| Compound | Space group | System | Method | Remark | Result |
|---|---|---|---|---|---|
| Be4OS3 | Pmn21 | interstitial H | ML-DD-RSH-CAM | further charges may be stable | trap level Et − Ev (+/0) 3.15 eV |
| Li6Sc12GeAs2P3 | P-6m2 | - | ML-r²SCAN | - | ΔEf -0.80 eV atom⁻¹ |